# Estimates from a network trained on simulations for known or invented materials (not first-principles results)

Crystal & Space group & Case & Theory & Activation barrier for hopping [eV] \\
\hline
Ti8CO7 & Fm-3m & O migration by the vacancy mechanism, path: the easiest & ML-r2SCAN on a learned potential's paths & 2.38 \\
Y3Mg2As4Pd11 & C2/m & Pd migration by the vacancy mechanism, path: the easiest & ML-r2SCAN on a learned potential's paths & 0.91 \\
tetragonal nickel(II) selenide (NiSe) & P4$_{2}$/m & diffusion of interstitial Ni, ion charge: 2, path: the easiest & ML-HSE06 on a learned potential's paths & 0.50 \\
RaSiO3 & Pnma & Ra migration by the interstitial mechanism, charge: 2, path: the easiest & ML-HSE06 on a learned potential's paths & 0.70 \\
tetragonal Ba$_{2}$Nd$_{2}$Cu$_{2}$Ti$_{2}$O$_{11}$ & P4/mmm & migration of the Ba vacancy, ion charge: 2, path: the easiest & ML-HSE06 on a learned potential's paths & 3.28 \\
monoclinic La$_{8}$Nb$_{7}$VO$_{32}$ & P2 & migration of the O vacancy, ion charge: -2, path: the easiest & ML-r2SCAN on a learned potential's paths & 0.63 \\
Ca2Ge & Fm-3m & Ca migration by the vacancy mechanism, charge: 2, path: the easiest & ML-r2SCAN on a learned potential's paths & 0.51 \\
trigonal CuBi$_{2}$O$_{6}$ & P$\bar{3}$1m & diffusion of interstitial Cu, ion charge: 2, path: the easiest & ML-HSE06 on a learned potential's paths & 0.89 \\
ZnBe2Te3 & Cc & Zn migration by the vacancy mechanism, charge: 2, path: the easiest & ML-HSE06 on a learned potential's paths & 1.14 \\
monoclinic Ba$_{5}$ZnO$_{6}$ & C2/m & diffusion of interstitial Ba, ion charge: 2, path: the easiest & ML-r2SCAN on a learned potential's paths & 0.56 \\
cubic ordered GaSb$_{0.75}$As$_{0.25}$ & P$\bar{4}$3m & diffusion of interstitial Ga, ion charge: 3, path: the easiest & ML-r2SCAN+rVV10 on a learned potential's paths & 0.69 \\
cubic Fe$_{3}$In & Pm$\bar{3}$n & migration of the Fe vacancy, path: the easiest & ML-r2SCAN on a learned potential's paths & 0.70 \\
tetragonal ZGP (ZnGeP$_{2}$) & I$\bar{4}$2d & diffusion of interstitial Zn, ion charge: 2, path: the easiest & ML-HSE06 on a learned potential's paths & 0.41 \\
orthorhombic RhSbS$_{3}$ & Pnma & diffusion of interstitial Rh, ion charge: 3, path: the easiest & ML-HSE06 on a learned potential's paths & 0.87 \\
InS & P31m & S migration by the vacancy mechanism, charge: -2, path: the easiest & ML-r2SCAN+rVV10 on a learned potential's paths & 1.05 \\
monoclinic Hf$_{2}$TiIn$_{2}$O$_{9}$ & C2 & diffusion of interstitial O, ion charge: 1, path: the easiest & ML-r2SCAN on a learned potential's paths & 1.12 \\
NbW3 & Fm-3m & W migration by the vacancy mechanism, path: the easiest & ML-r2SCAN on a learned potential's paths & 2.61 \\
orthorhombic dicesium trisulfide (Cs$_{2}$S$_{3}$) & Cmc2$_{1}$ & diffusion of interstitial Cs, ion charge: 1, path: the easiest & ML-HSE06 on a learned potential's paths & 0.16 \\
monoclinic Nd$_{5}$AsSe$_{5}$ & C2/m & migration of the Se vacancy, path: the easiest & ML-r2SCAN on a learned potential's paths & 2.17 \\
tetragonal MgCo$_{2}$Al$_{6}$O$_{12}$ & I4$_{1}$/amd & diffusion of interstitial O, path: the easiest & ML-r2SCAN+U on a learned potential's paths & 0.59 \\
Rb3MgScHfO6 & P-6c2 & Rb migration by the vacancy mechanism, charge: 2, path: the easiest & ML-HSE06 on a learned potential's paths & 0.45 \\
GdInO3 & P63cm & Gd migration by the vacancy mechanism, charge: 2, path: the easiest & ML-HSE06 on a learned potential's paths & 2.82 \\
tetragonal magnesium metal (Mg) & P4$_{2}$/mnm & migration of the Mg vacancy, path: the easiest & ML-r2SCAN on a learned potential's paths & 0.35 \\
rhombohedral niobium disulphide (NbS$_{2}$) & R3m & diffusion of interstitial S, path: the easiest & ML-r2SCAN+rVV10 on a learned potential's paths & 0.45 \\
SnS & R3m & Sn migration by the vacancy mechanism, charge: 2, path: the easiest & ML-r2SCAN+rVV10 on a learned potential's paths & 0.90 \\
CeRhIn & P-62m & Rh migration by the interstitial mechanism, path: the easiest & ML-r2SCAN on a learned potential's paths & 0.61 \\
trigonal BaTi$_{2}$O$_{6}$ & P$\bar{3}$1m & diffusion of interstitial Ba, ion charge: 2, path: the easiest & ML-HSE06 on a learned potential's paths & 0.76 \\
monoclinic BaSn$_{3}$S$_{4}$ & Pm & migration of the Ba vacancy, ion charge: 3, path: the easiest & ML-HSE06 on a learned potential's paths & 1.11 \\
MoO2 & R3m & O migration by the interstitial mechanism, path: the easiest & ML-r2SCAN+rVV10 on a learned potential's paths & 0.60 \\
Zr3TiO8 & I41/amd & O migration by the vacancy mechanism, charge: -2, path: the easiest & ML-r2SCAN on a learned potential's paths & 0.52 \\
tetragonal YIr$_{4}$B$_{4}$ & P4$_{2}$/nmc & diffusion of interstitial B, path: the easiest & ML-r2SCAN on a learned potential's paths & 0.63 \\
orthorhombic CaYCuTe$_{2}$S & Cmcm & diffusion of interstitial Cu, ion charge: 1, path: the easiest & ML-HSE06 on a learned potential's paths & 0.28 \\